Within ML-r²SCAN+rVV10 and HSE06, Rb2MnS2 in Ibam is found to have a high-frequency dielectric constant of 3.54.

Within ML-r²SCAN, KSc2O2N in P-3m1 is found to have a high-frequency dielectric constant ε∞ (r2SCAN) of 4.99.

Within ML-HSE06, Ca11Lu14O32 in C2 is found to have a high-frequency dielectric constant of 3.39.

Within ML-HSE06, AgF3 in Im-3 is found to have a high-frequency dielectric constant of 6.11.

KIn(CO3)2 in R-3 was studied in ML-r²SCAN, where its high-frequency dielectric constant ε∞ (r2SCAN) equals 2.63.

Within ML-HSE06, TeS2O8 in C2/m is found to have a high-frequency dielectric constant of 3.30.

Within ML-r²SCAN+U+rVV10 and HSE06, V8CuAg3P12O48 in R-3c is found to have a high-frequency dielectric constant of 3.85.

BeAl3As3S in Pmn21 was studied in ML-HSEsol, where its high-frequency dielectric constant equals 7.45.

Within ML-r²SCAN, Sr2HfSnO6 in C2 is found to have a high-frequency dielectric constant of 3.91.

Within ML-HSE06, Mg19ZnHgS21 in C2/m is found to have a high-frequency dielectric constant of 5.19.

AlOBr in P4/nmm was studied in ML-r²SCAN, where its high-frequency dielectric constant equals 3.27.

Within ML-r²SCAN+U+rVV10 and HSE06, RbFeH4V4O14 in P-1 is found to have a high-frequency dielectric constant of 3.41.

Within ML-HSE06, on the structure from r²SCAN+rVV10, Co2AlLa3Te8 in R-3m is found to have a HSE06 electronic dielectric constant of 9.8.

Al2S2BrCl in Cm was studied in ML-HSE06, where its high-frequency dielectric constant equals 3.57.

Within ML-HSE06, InScVF6 in P312 is found to have a high-frequency dielectric constant of 2.43.

SmBe2ScS5 in Cm was studied in ML-HSE06, where its high-frequency dielectric constant equals 6.11.

Within ML-HSE06, NaErW2O8 in P2/c is found to have a high-frequency dielectric constant of 3.71.

MgYCuTe2S in C2 was studied in ML-HSE06, where its high-frequency dielectric constant equals 7.21.

chalcopyrite-type LiPN2 was studied in ML-r²SCAN, where its high-frequency dielectric constant ε∞ (r2SCAN) equals 4.01.

Within ML-r²SCAN, RbLiCuPO4 in P32 is found to have a high-frequency dielectric constant of 2.77.

Within ML-r²SCAN and r²SCAN+rVV10, AlSb3Se6 in P21/m is found to have a high-frequency dielectric constant of 10.3.

BaCaO2 in Pnma was studied in ML-HSE06, where its high-frequency dielectric constant equals 3.59.

Within ML-r²SCAN, K2BaPu2V8O25 in P4bm is found to have a high-frequency dielectric constant ε∞ (r2SCAN) of 4.07.

Within ML-r²SCAN and r²SCAN+rVV10, Ca6Bi2S9 in Cmcm is found to have a high-frequency dielectric constant of 6.64.